Learned estimates of DFT results for possibly hypothetical materials

Within ML-r2SCAN with HSE06's shift, Si0.67Ba0.22Ca0.11O1.34N0.22 glass (remark: a learned potential made the glass; this method failed a lab check) is found to have a predicted Tauc gap energy E_T of 5.50 eV.

HfO2–BaO glass (66 mol% HfO2, 34 mol% BaO) was studied in ML-r2SCAN with HSE06's shift (remark: a learned potential made the glass; this method failed a lab check), where its predicted Tauc gap energy E_T equals 5.40 eV.

Within ML-r2SCAN with HSE06's shift, amorphous In7Y8Te85 (remark: a learned potential made the glass; this method failed a lab check) is found to have a predicted Tauc gap energy E_T of 0.67 eV.

amorphous Si60I21B13Zr6 oxynitride with 46% N was studied in ML-r2SCAN with HSE06's shift (remark: a learned potential made the glass; this method failed a lab check), where its predicted Tauc gap energy E_T equals 3.49 eV.

Si0.47Ca0.4Y0.13O1.42N0.07 glass was studied in ML-r2SCAN with HSE06's shift (remark: a learned potential made the glass; this method failed a lab check), where its predicted Tauc gap energy E_T equals 5.76 eV.

amorphous Hf63Si28Al9 oxide was studied in ML-r2SCAN with HSE06's shift (remark: a learned potential made the glass; this method failed a lab check), where its predicted Tauc gap energy E_T equals 5.77 eV.

Within ML-r2SCAN with HSE06's shift, amorphous Ge67Te22S11 (remark: a learned potential made the glass; this method failed a lab check) is found to have a predicted Tauc gap energy E_T of 0.34 eV.

Within ML-r2SCAN with HSE06's shift, amorphous Co64Pd36 oxide (remark: a learned potential made the glass; this method failed a lab check) is found to have a predicted Tauc gap energy E_T of 3.37 eV.